{"formula": "Sn2Te3", "sg": "No. 62", "case": "300 K", "xc": "ML-r2SCAN+rVV10", "κ-weighted median phonon relaxation time [ps]": 7.5}